Provenance: each value below was estimated by a machine-learned model emulating the named method, and none was calculated or measured. Some random noise has been added.

This section concerns a complex of the Sb-on-Si substitution and the B interstitial at nearest-neighbour separation in SiGe, ordered as zinc blende (the real alloy is random), whose neutral-state binding energy in ML-predicted HSE06 is 0.3 eV.
If you need the binding energy (drop in energy from two distant neutral defects to one neutral pair) for the vanadium interstitial paired with the F_i defect at nearest-neighbour distance in Ge (Fd-3m), ML-predicted HSE06 gives 1.1 eV.
For interstitial Sc trapped by a complex of one vacancy and three Ge on adjoining lattice sites in silicon, we find the ML-predicted HSE06 capture energy (drop in energy on adding one neutral interstitial to the neutral cluster) to be 3.37 eV.
Evaluating the interstitial trapping energy (energy before capture minus energy after, neutral charge states throughout) for Ag at an interstitial site bound to the P2V complex in Si (Fd-3m) with ML-predicted HSE06 gives 4.1 eV.
